{"compound": "cubic KBr (110)/tetragonal BaTiO3 (110) heterojunction, lattice match 2", "method": "ML-r2SCAN+rVV10 with HSE06 band edges", "valence band discontinuity ΔEv (positive if higher in the film) [eV]": -0.30}
{"compound": "Fm-3m Mg2Ge(110) on I4/mmm K2MgH4(001)", "method": "ML-r2SCAN+rVV10 with HSE06 band edges", "valence band discontinuity ΔEv (positive if higher in the film) [eV]": 2.41}
{"compound": "half-Heusler TmNiSb (110)/kesterite-type Cu2ZnSnS4 (001) heterojunction", "method": "ML-r2SCAN+rVV10 with HSE06 band edges", "remark": "4f levels left out", "valence band discontinuity ΔEv (positive if higher in the film) [eV]": 0.69}
{"compound": "monoclinic YTaO4 (001)/C54 RuAl2 (001) heterojunction", "method": "ML-r2SCAN+rVV10 with HSE06 band edges", "valence band discontinuity ΔEv (positive if higher in the film) [eV]": -4.64}
{"compound": "wurtzite-stannite Cu2MgSiS4 (110)/cubic Si (100) heterojunction, lattice match 2", "method": "ML-r2SCAN+rVV10 with HSE06 band edges", "valence band discontinuity ΔEv (positive if higher in the film) [eV]": -0.92}
{"compound": "tetragonal Sr2ZnN2 (001)/rhombohedral LaCuO2 (01-12) heterojunction", "method": "ML-r2SCAN+rVV10 with HSE06 band edges", "valence band discontinuity ΔEv (positive if higher in the film) [eV]": 1.72}
{"compound": "F-43m ScNiSb(110) on P42/nmc OsO2(001)", "method": "ML-r2SCAN+rVV10 with HSE06 band edges", "valence band discontinuity ΔEv (positive if higher in the film) [eV]": 1.41}
{"compound": "R-3 CaSnF6(01-12) on Pnma LaAsTe(101)", "method": "ML-r2SCAN+rVV10 with HSE06 band edges", "valence band discontinuity ΔEv (positive if higher in the film) [eV]": -6.80}
{"compound": "F-43m GaSb(110) on Pmn21 Cu2ZnSiS4(010)", "method": "ML-r2SCAN+rVV10 with HSE06 band edges", "valence band discontinuity ΔEv (positive if higher in the film) [eV]": 1.15}
{"compound": "Fm-3m LiI(100) on I4/mcm Ba3SiO5(112)", "method": "ML-r2SCAN+rVV10 with HSE06 band edges", "valence band discontinuity ΔEv (positive if higher in the film) [eV]": -1.14}
{"compound": "P-4m2 HgCdTe2(100) [zincblende (110)] on I41/a SrWO4(001)", "method": "ML-r2SCAN+rVV10 with HSE06 band edges", "valence band discontinuity ΔEv (positive if higher in the film) [eV]": 3.38}
{"compound": "P-4m2 Si3Ge(112) [diamond structure (110)] on Cm ScAl3N4(010) [wurtzite (11-20)]", "method": "ML-r2SCAN+rVV10 with HSE06 band edges", "valence band discontinuity ΔEv (positive if higher in the film) [eV]": 2.83}